tetragonal Y₂CrRh₄P₃ [No. 115] / ML-r²SCAN / RMS Fermi velocity 2.1 ×10⁵ m/s
orthorhombic La₂Fe₂SiC [No. 71] / ML-r²SCAN / RMS Fermi velocity 2.0 ×10⁵ m/s